Machine-learning estimates, not calculations

1. bixbyite indium oxide (Ia-3, cubic), O interstitial neighboring Mg replacing In: estimated DFT-HSE06 binding energy (positive if they attract) (Mg_In(-1) + O_i(0) → Mg_In–O_i(-1)) 0.45 eV
2. α-alumina (R-3c, rhombohedral), F in an interstitial position neighboring N replacing O: estimated DFT-HSE06 (remark: shallow levels aren't counted) transition level above valence band (+2/+1) 1.67 eV